ML estimates for real and hypothetical materials (not calculations):

formula  symmetry  functional  E_coh with spin-orbit coupling [eV atom⁻¹]
La6InSi18Ir12Au2  Imm2  ML-r2SCAN  5.88